Estimated by a model fitted to DFT

TaO2 (100) deposited on LaNbO4 (010) by ML-estimated r2SCAN+rVV10 (remark: this method failed a lab check: work of separation) -> work of separation per unit area 0.5 J m-2
Sc(0001) on Ta-ended Ta2AlC(0001) (211 MAX structure) by ML-estimated r2SCAN+rVV10 (remark: this method has passed no lab check, and failed one on pairs that react) -> interface separation energy 3.8 J m-2
CoSn (10-10) deposited on InSe (0001) [P63/mmc] by ML-estimated r2SCAN+rVV10 (remark: this method failed a lab check: work of separation) -> work of separation per unit area 0.8 J m-2
α-W (110) deposited on LiCoO2 (10-14) by ML-estimated r2SCAN+rVV10 (remark: this method failed a lab check: work of separation) -> work of separation per unit area 2.7 J m-2
PdGa (110) deposited on Nb2GaC (10-10) by ML-estimated r2SCAN+rVV10 -> work of separation per unit area 2.3 J m-2
Pm-3m MgAu(111) on Fd-3m YPt2(100) by ML-estimated r2SCAN+rVV10 -> work of separation per unit area 2.5 J m-2
Sn (101) deposited on Ru2B3 (10-12) by ML-estimated r2SCAN+rVV10 -> work of separation per unit area 2.6 J m-2
VIr3 (100) deposited on Cu3Al (021) by ML-estimated r2SCAN+rVV10 -> work of separation per unit area 4.4 J m-2
SnTe (100) deposited on Sc2Se3 (001) by ML-estimated r2SCAN+rVV10 -> work of separation per unit area 0.6 J m-2
IrSi (011) deposited on Cr2AlC (0001) by ML-estimated r2SCAN+rVV10 -> work of separation per unit area 4.3 J m-2
CoAl (110) deposited on PbTi3O7 (100) by ML-estimated r2SCAN+rVV10 (remark: this method failed a lab check: work of separation) -> work of separation per unit area 1 J m-2
WB (001) deposited on V3S (110) by ML-estimated r2SCAN+rVV10 -> work of separation per unit area 4.2 J m-2
cubic CuI (100) deposited on Sr2Nb2O7 (010) by ML-estimated r2SCAN+rVV10 -> work of separation per unit area 0.4 J m-2
P6/mmm LaGa2(0001) on R-3m HgIn(01-12) by ML-estimated r2SCAN+rVV10 -> work of separation per unit area 2.1 J m-2
TaNi3 (010) deposited on Ca2Sn (100) by ML-estimated r2SCAN+rVV10 (remark: this method failed a lab check: work of separation) -> work of separation per unit area 2.4 J m-2
SrHfO3 (010) deposited on Li3PO4 (101) by ML-estimated r2SCAN+rVV10 -> work of separation per unit area 1.3 J m-2
CoSi (100) deposited on ThRh3 (100) by ML-estimated r2SCAN+rVV10 -> work of separation per unit area 4.6 J m-2
Y4C5 (010) deposited on TbNiSb (110) by ML-estimated r2SCAN+rVV10 (remark: this method failed a lab check: work of separation) -> work of separation per unit area 2.3 J m-2
BaSnO3 (110) deposited on LaScO3 (100) by ML-estimated r2SCAN+rVV10 -> work of separation per unit area 3.1 J m-2
ZnSe2 (110) deposited on PbSe (100) by ML-estimated r2SCAN+rVV10 -> work of separation per unit area 0.5 J m-2
Ti5Te4 (100) deposited on V2C (110) by ML-estimated r2SCAN+rVV10 -> work of separation per unit area 1.7 J m-2
I-43d Y2C3(100) on I4mm Pb2ZrTiO6(110) [perovskite (100)] by ML-estimated r2SCAN+rVV10 (remark: this method failed a lab check: work of separation) -> work of separation per unit area 2.1 J m-2
PrHg (100) deposited on Nd2O3 (0001) by ML-estimated r2SCAN+rVV10 (remark: this method failed a lab check: work of separation) -> work of separation per unit area 1.2 J m-2
BaMgF4 (010) deposited on Ba2ZnN2 (110) by ML-estimated r2SCAN+rVV10 -> work of separation per unit area 0.6 J m-2